P4/mcc TaTe4(100) on Fm-3m Ag(100) by ML-r²SCAN+rVV10 (remark: this method failed a lab check) => ideal work of separation 0.95 J/m2
Pd$_{3}$Cu$_{4}$Ag (space group Im$\bar{3}$m, cubic), neutral silver-site vacancy, in the silver-rich limit by ML-r²SCAN => formation energy 1.08 eV
SrWO$_{4}$(101)/CaIr$_{2}$P$_{2}$(0001) stack by ML-r²SCAN+rVV10 (remark: this method failed a lab check) => ideal work of separation 0.96 J/m2
AuSn(10$\bar{1}$0)/Mg$_{2}$NF(001) stack by ML-r²SCAN+rVV10 (remark: this method failed a lab check) => ideal work of separation 0.82 J/m2
La$_{27}$PN$_{26}$ (space group Fm$\bar{3}$m, cubic) by ML-r²SCANh => heat of formation -1.52 eV atom⁻¹
Ir (space group Fm-3m), dilute Bi solute by ML-r²SCAN => heat of solution with respect to the pure elemental solute 2.98 eV
Au(110)/Hf$_{5}$Al$_{3}$N(0001) stack, lattice match 3 by ML-r²SCAN+rVV10 (remark: this method failed a lab check) => ideal work of separation 4.17 J/m2
Tl$_{2}$HgSiO$_{4}$ (110) surface (space group I$\bar{4}$2m, tetragonal) by ML-r²SCAN => surface energy 0.21 J/m2
Ca6ZnSi2 (space group Immm) by ML-PBEsol + spin-orbit coupling => room-temperature resistivity 94 micro-ohm cm
amorphous B78Ge22 oxynitride with 33% N by ML-r²SCAN+rVV10 (remark: a learned potential made the glass) => gravimetric density 2.49 g/cm³
CaSnO$_{3}$/LaScO$_{3}$ heterojunction, coherently strained to (001)-oriented BaZrO$_{3}$ by an ML model of a dielectric-dependent hybrid + spin-orbit coupling (remark: this method failed a lab check) => band offset CBM(LaScO$_{3}$) − CBM(CaSnO$_{3}$) 2.47 eV
BeHg7In8Sb8S8 (space group P1), (010) surface by ML-r²SCAN => surface energy 0.28 J/m2
CaPrMo5O11 (space group Pm) by ML-r²SCAN+U (remark: 4f levels left out) => predicted energy band gap 1.08 eV
Ag$_{2}$MgSiSeS$_{3}$ (010) surface (space group Cm, monoclinic) by ML-r²SCAN => surface energy 0.50 J/m2
YNd$_{3}$O$_{6}$ (space group Pna2$_{1}$, orthorhombic) by ML-PBE0 => high-frequency relative permittivity 3.82
SrRu$_{2}$Sn$_{3}$ (space group Cmcm, orthorhombic) by ML-r²SCAN => ω$_{p}$ 2.94 eV